These calculated values have been blurred a little, so none is exact

θ-aluminum(III) oxide, (Hf_Al + Mg_Al) complex | approximate HSE06 hybrid DFT | transition level ε(-/0) measured down from the CBM: 0.65 eV
4H-carborundum, (B_Si + Ge_Si) complex | approximate HSE06 hybrid DFT (remark: at or just beyond a band edge in HSE06) | transition level ε(0/+) measured down from the CBM: 3.17 eV
HfZrO4 (Pc), Ti on Hf's site next to Y on Hf's site, an ordered alloy | approximate HSE06 hybrid DFT | transition level ε(-/0) measured down from the CBM: 5.03 eV
zincblende gallium monoarsenide (F-43m), (As_Ga + Zn_Ga) complex | approximate HSE06 hybrid DFT | transition level ε(-/0) measured down from the CBM: 0.19 eV
C (Fd-3m), O on C's site | approximate HSE06 hybrid DFT | transition level ε(2-/-) measured down from the CBM: 0.46 eV